crystal  functional  remark  per-atom formation energy [eV atom⁻¹]
melt-quenched amorphous silicon-arsenic-tellurium (13 at.% Si, 51 at.% As and 36 at.% Te)  ML-r²SCAN+D3  a learned potential made the glass  0.08
amorphous Ta64Ge19Y17 oxide  ML-r2SCAN meta-GGA  a learned potential made the glass  -2.89
melt-quenched amorphous silicon-arsenic-selenium (9 at.% Si, 27 at.% As and 64 at.% Se)  ML-r²SCAN+D3  a learned potential made the glass  -0.12
amorphous As oxynitride with 35% N  ML-r2SCAN meta-GGA  a learned potential made the glass  -1.20
melt-quenched amorphous Ti13.6Ta12.3Sc6.5O67.6  ML-r2SCAN meta-GGA  a learned potential made the glass  -2.92
amorphous As87Mg7Sc6 oxynitride with 7% N  ML-r2SCAN meta-GGA  a learned potential made the glass  -1.88
amorphous Si42Mg31Y15La12 oxide  ML-r2SCAN meta-GGA  a learned potential made the glass  -3.19
melt-quenched amorphous Si31.1Ti4.1Mg2.3O41.9N20.6  ML-r2SCAN meta-GGA  a learned potential made the glass  -2.23
melt-quenched amorphous Si27.8Mg9Y4.1O35.4N23.6  ML-r2SCAN meta-GGA  a learned potential made the glass  -2.21
melt-quenched amorphous Sr20.1Ge19.2Al4.4O38.9N17.5  ML-r2SCAN meta-GGA  a learned potential made the glass  -2.15
melt-quenched amorphous Y30Ga6Sc4O60  ML-r2SCAN meta-GGA  a learned potential made the glass  -3.35
melt-quenched amorphous Si17Y12.4Ta6O58.8N5.8  ML-r2SCAN meta-GGA  a learned potential made the glass  -3.05